Estimated by a model fitted to DFT

the cubic LaMg(100)/hexagonal WC(10-10) interface was studied in ML-estimated r²SCAN+rVV10, where its work of separation equals 3.9 J m⁻².